Learned estimates of DFT results for possibly hypothetical materials (not calculations):

amorphous Al58La33Si9 oxynitride with 50% N
functional: ML-r²SCAN+rVV10
remark: a learned potential made the glass
formation energy per atom: -2.4 eV atom⁻¹